Values estimated by a neural network for possibly hypothetical materials:

Calculations on tetragonal VCoNiMoPt6 (P4/nmm) with ML-r²SCAN yield an interband ε_2 at 1.5 eV of 49.4.

Calculations on cubic ScCo4Pd (F-43m) with ML-r²SCAN yield an interband ε_2 at 1.5 eV of 32.2.

Calculations on tetragonal Ba4Al3Sn (P4/mmm) with ML-r²SCAN yield an interband ε_2 at 1.5 eV of 21.0.

Calculations on tetragonal Sn2CuCo (P4mm) with ML-r²SCAN yield an interband ε_2 at 1.5 eV of 34.7.

With ML-r²SCAN, we obtain for TaV3Ga2Rh2 (P3m1) an interband ε_2 at 1.5 eV of 37.8.

With ML-r²SCAN, we obtain for monoclinic Ca3Ni2Sn4 (C2/m) an interband ε_2 at 1.5 eV of 17.3.

Calculations on cubic Sr5Mg4Zn4 (I-43m) with ML-r²SCAN yield an interband ε_2 at 1.5 eV of 18.2.

With ML-r²SCAN, we obtain for Y3Mo3Ru8C8 (R3m) an interband ε_2 at 1.5 eV of 32.4.

Calculations on tetragonal V4Cu4Si7Sb (P-4m2) with ML-r²SCAN yield an interband ε_2 at 1.5 eV of 25.2.

Calculations on trigonal SnSb4Te7 (P-3m1) with ML-r²SCAN yield an interband ε_2 at 1.5 eV of 61.8.

Calculations on monoclinic Mg4ZrTiMn2N8 (P2/m) with ML-r²SCAN yield an interband ε_2 at 1.5 eV of 3.20.

With ML-r²SCAN, we obtain for monoclinic Ca3NiPd (P2_1/m) an interband ε_2 at 1.5 eV of 16.9.

Calculations on rhombohedral Nb7Zn (R-3m) with ML-r²SCAN yield an interband ε_2 at 1.5 eV of 34.4.

With ML-r²SCAN, we obtain for MgTi2N3 (P63/mcm) an interband ε_2 at 1.5 eV of 4.43.

With ML-r²SCAN, we obtain for trigonal TaHfAg2Sn2 (P3m1) an interband ε_2 at 1.5 eV of 23.5.

Calculations on tetragonal HoNbC2 (I4/mmm) with ML-r²SCAN yield an interband ε_2 at 1.5 eV of 18.5.

Calculations on tetragonal Ca2Pt3AlAs4 (P-4m2) with ML-r²SCAN yield an interband ε_2 at 1.5 eV of 14.0.

Calculations on tetragonal Nb2AuTe (I4/mmm) with ML-r²SCAN yield an interband ε_2 at 1.5 eV of 23.2.

Calculations on monoclinic Y6BiAs2Se3 (C2/m) with ML-r2SCAN+rVV10 yield an interband ε_2 at 1.5 eV of 2.64.

With ML-r²SCAN, we obtain for HfNb5Al4 (Fm-3m) an interband ε_2 at 1.5 eV of 28.8.

Calculations on GaSc3Rh2 (P4/mmm) with ML-r²SCAN yield an interband ε_2 at 1.5 eV of 22.8.

Calculations on orthorhombic Ca2Pd8Ge (Amm2) with ML-r²SCAN yield an interband ε_2 at 1.5 eV of 27.1.

Calculations on Ra3Bi4O12 (Im-3m) with ML-r²SCAN yield an interband ε_2 at 1.5 eV of 1.03.

With ML-r²SCAN, we obtain for monoclinic Ca2InGa2 (C2/c) an interband ε_2 at 1.5 eV of 28.2.

Calculations on orthorhombic Ba2Ni3Sb (Cccm) with ML-r²SCAN yield an interband ε_2 at 1.5 eV of 16.9.

Calculations on tetragonal YPt6Sb (P4/mmm) with ML-r²SCAN yield an interband ε_2 at 1.5 eV of 27.8.

With ML-r²SCAN, we obtain for tetragonal VCuAs2 (P4/nmm) an interband ε_2 at 1.5 eV of 30.3.

With ML-r²SCAN, we obtain for La2Ir3CuSi4 (P-4m2) an interband ε_2 at 1.5 eV of 19.7.

With ML-r²SCAN, we obtain for Ni3RhSi4 (P21/m) an interband ε_2 at 1.5 eV of 15.9.

Calculations on tetragonal AlTi2Pt2CuZn2 (P-4m2) with ML-r²SCAN yield an interband ε_2 at 1.5 eV of 37.8.

With ML-r²SCAN, we obtain for hexagonal ScTa4Bi8 (P6_3/mmc) an interband ε_2 at 1.5 eV of 25.0.

Calculations on tetragonal Cd6Si2ON (P4/mmm) with ML-r²SCAN yield an interband ε_2 at 1.5 eV of 11.7.